# Neural-network predictions

When RbY7Ge2W2O21 in #2 is calculated with ML-r2SCAN, quasi-harmonic to first order, the r2SCAN-calculated average linear thermal expansivity at T = 300 K is 9 ppm/K. When ZrNi3/Si(100), with interfacial B is calculated with ML-r2SCAN, the interfacial energy is 0.4 J m⁻². When In0.0625Al0.5Ga0.4375As/Hg0.25Mg0.75Se on a (001) InP substrate is calculated with ML-HSE06+SOC (remark: this method failed a lab check), the ΔEc (Hg0.25Mg0.75Se relative to In0.0625Al0.5Ga0.4375As) is -0.4 eV. When LiAu5Cu3(10-12) surface in #164 is calculated with ML-r2SCAN, the vacuum work function is 4.7 eV.